a film of Cu (111) on bismite-structured Bi₂O₃ (010) was studied in ML-r2SCAN+rVV10 with HSE06 band edges, where its electron barrier equals 1.2 eV. the C₂₄H₂₄B₂O₆ (001) surface in P-1, No. 2 was studied in ML-r²SCAN, where its ionization potential equals 5.0 eV. Within ML-HSE, Ba₂InAsTe₂ in Pnma, No. 62 is found to have an estimated band gap of 1.2 eV. the ScTaSn (110) surface in P4/nmm, No. 129 was studied in ML-r²SCAN, where its work function equals 3.9 eV. the Sc₅Sb₄Te (001) surface in I4/m, No. 87 was studied in ML-r2SCAN+rVV10, where its work function equals 3.9 eV. the junction between Sr₀.₅Pb₀.₅Zr₀.₇₅Hf₀.₂₅O₃ and K₀.₅Na₀.₅NbO₃, strained to Ba₀.₅Pb₀.₅TiO₃ (001) was studied in an ML model of a dielectric-dependent hybrid+SOC (remark: this method failed a lab check), where its electron barrier from the first layer into the second equals -1.9 eV. Within ML-r2SCAN+rVV10, cubic ZrN (100)/orthorhombic Rb₂P₃ (111) (remark: this method failed a lab check) is found to have a work of separation of 0.6 J/m². Within ML-r2SCAN and r2SCAN+rVV10, NaErZnSe3 in Cmcm is found to have an electronic permittivity of 5.6. A F-for-Se substitution in GeSbAs₇Se₁₃ in P2₁/c, No. 14 was studied in ML-HSE (remark: further charges may be stable), where its transition level above valence band (+1/0) equals 1.0 eV. Cs2TlPrO4 in P-3 was studied in ML-r²SCAN (remark: 4f levels left out), where its estimated band gap equals 2.1 eV. Within ML-r2SCAN+rVV10, Si8H7N3O4 in P-1 is found to have a shear modulus of 14 GPa. AlCrW2O8 in P2/c was studied in ML-HSE, where its electronic permittivity equals 5.8.